hexagonal Ag₄SnPtAu₁₂ (P6̄2m, #189) / ML-r2SCAN / sunlight absorbed by an opaque piece: 25.7 %
orthorhombic Mg₅Cu₆Ga (Immm, #71) / ML-r2SCAN / sunlight absorbed by an opaque piece: 21.9 %
Pd6SnBi2 (I4mm) / ML-r2SCAN / sunlight absorbed by an opaque piece: 32.7 %
trigonal Ca₆TaTiRh₁₁ (P31m, #157) / ML-r2SCAN / sunlight absorbed by an opaque piece: 38.6 %
orthorhombic Pd₃Cd₂Au₃ (Immm, #71) / ML-r2SCAN / sunlight absorbed by an opaque piece: 33.3 %
BaCa2Ir2Ge2 (R-3m) / ML-r2SCAN / sunlight absorbed by an opaque piece: 50.7 %
tetragonal ZnAgGe (P4/nmm, #129) / ML-r2SCAN / sunlight absorbed by an opaque piece: 27.7 %
orthorhombic Y₂PdSb₅ (Cmcm, #63) / ML-r2SCAN / sunlight absorbed by an opaque piece: 39.3 %